Estimates, from a fitted model

# ML-estimated dielectric constant; ML-estimated band gap [eV]
TbPSe4 (I4_1/amd) 10.6 2.0
DySi2GaO7 8.9 6.6
NbScCa2S6 27.0 1.3
Sr2ClF3 (Cmcm) 7.6 8.6
VEuS4 13.0 1.1
SrHf0.67Ti0.33O3 51 3.7
AlNbZrO6 24.0 4.3
CrNa4Br2O10 6.9 3.0
Sc0.06Ga0.94N 10.5 3.4
Nb3La3Ba3SeO18 21.8 3.7
Pb0.88Sn0.12Te 436 0.19
SiAg6W2SeO14 12.5 2.6
Dy3TeO6Cl3 12.4 3.7
Ba0.96Ca0.04ZrO3 52 4.9
SnZr3O8 22.2 5.0
MgZrS3 20.1 2.5
NbGdTiS6 35.5 0.8
SrBrI 8.9 5.5
YNa3Ge3O9 8.0 4.8
NbLaSr2O6 32.7 4.0
Ba2Dy0.6Yb0.4NbCe0.018O6.036 35.5 3.6
NbTiDyO6 (Pnma) 30.2 3.5
CaFe0.85Co0.15O2 15.9 2.2
Bi2Ge3S9 16.3 2.0